Q: What does ML-HSE06 give for Mg(H2PO4)2·4H2O [P-1]?
A: The clamped-ion dielectric permittivity ε(∞) is 2.24.

Task: estimate the ML-HSE06 result for FeBO3 [R-3c].
Answer: clamped-ion dielectric permittivity ε(∞) 4.38

Q: What does ML-r2SCAN give for Ca7Pb2Ge7F48 [R3]?
A: The clamped-ion permittivity ε_∞ computed with the r2SCAN functional is 2.05.

Task: estimate the ML-HSE06 result for Mg4V2BiO11 [P2_1/c].
Answer: clamped-ion dielectric permittivity ε(∞) 3.84

Task: estimate the ML-r2SCAN result for KGaGe2O6 [P-1].
Answer: clamped-ion dielectric permittivity ε(∞) 3.01

Q: What does ML-r2SCAN give for Bi2CaO4 [P-1]?
A: The clamped-ion permittivity ε_∞ computed with the r2SCAN functional is 4.57.

Task: estimate the ML-r2SCAN result for Fe2(TeO3)3 [P63/m].
Answer: clamped-ion permittivity ε_∞ computed with the r2SCAN functional 4.38

Q: What does ML-r2SCAN give for Cu2SnPS4F [R3]?
A: The clamped-ion dielectric permittivity ε(∞) is 7.39.

Q: What does ML-r²SCAN and HSE06 give for C6IrO12 [R-3]?
A: The clamped-ion dielectric permittivity ε(∞) is 2.87.

Task: estimate the ML-HSE06 result for Ga5Ta2O12 [P-1].
Answer: clamped-ion dielectric permittivity ε(∞) 4.15

Task: estimate the ML-r2SCAN result for NaBaAsS3 [R3].
Answer: clamped-ion permittivity ε_∞ computed with the r2SCAN functional 4.57

Q: What does ML-HSE06 give for Rb4Ce3BiS8 [R-3m]?
A: The clamped-ion dielectric permittivity ε(∞) is 4.39.

Task: estimate the ML-r2SCAN result for Lu2HfO5 [Cmcm].
Answer: clamped-ion dielectric permittivity ε(∞) 3.63

Task: estimate the ML-HSE06 result for Gd2VO5 [Pnma].
Answer: clamped-ion dielectric permittivity ε(∞) 4.11

Q: What does ML-PBE0 give for Na2BaSn(PO4)2(SeO4) [Cc]?
A: The clamped-ion dielectric permittivity ε(∞) is 2.54.

Task: estimate the ML-r²SCANh result for SmAu2ScS4 [Pmc2_1].
Answer: clamped-ion dielectric permittivity ε(∞) 7.26

Task: estimate the ML-r2SCAN result for AgIn2FeO5 [P-6m2].
Answer: clamped-ion dielectric permittivity ε(∞) 5.17

Task: estimate the ML-r²SCAN and HSE06 result for PbB2O4 [C222].
Answer: clamped-ion dielectric permittivity ε(∞) 3.79

Task: estimate the ML-r²SCAN and r²SCAN+rVV10 result for C18H15NO4 [P-1].
Answer: clamped-ion dielectric permittivity ε(∞) 3.11

Q: What does ML-HSEsol give for HgCd2As2 [P-3m1]?
A: The clamped-ion dielectric permittivity ε(∞) is 15.8.

Q: What does ML-r2SCAN give for Ba7ZnSn12O32 [Cm]?
A: The clamped-ion permittivity ε_∞ computed with the r2SCAN functional is 3.54.

Task: estimate the ML-r2SCAN result for Li3CeBi2S6 [C2/m].
Answer: clamped-ion dielectric permittivity ε(∞) 6.84

Q: What does ML-r²SCAN and r²SCAN+rVV10 give for ZnRu2O3Br2 [Pnma]?
A: The clamped-ion dielectric permittivity ε(∞) is 7.25.

Task: estimate the ML-HSE06 result for chalcopyrite MgSiSb2.
Answer: clamped-ion dielectric permittivity ε(∞) 10.4

Task: estimate the ML-HSE06 result for RbIO2F2 [Pca21].
Answer: clamped-ion dielectric permittivity ε(∞) 2.46

Q: What does ML-r2SCAN give for Mg3GeO5 [C2/m]?
A: The clamped-ion permittivity ε_∞ computed with the r2SCAN functional is 3.03.

Task: estimate the ML-HSE06 result for SrLa3PbAlO8 [Pnma].
Answer: clamped-ion dielectric permittivity ε(∞) 4.18

Q: What does ML-r²SCANh give for CdIn2O4 [Fd-3m]?
A: The clamped-ion dielectric permittivity ε(∞) is 3.99.

Task: estimate the ML-r2SCAN result for AgHgGaSe3 [C222_1].
Answer: clamped-ion dielectric permittivity ε(∞) 9.3

Task: estimate the ML-r2SCAN result for AgScTe2 [R-3m].
Answer: clamped-ion dielectric permittivity ε(∞) 12.4

Q: What does ML-HSE06 give for ZnMoO4 [Cmcm]?
A: The clamped-ion dielectric permittivity ε(∞) is 3.59.

Q: What does ML-r2SCAN give for K5Hf2F13 [P6_3mc]?
A: The clamped-ion dielectric permittivity ε(∞) is 2.06.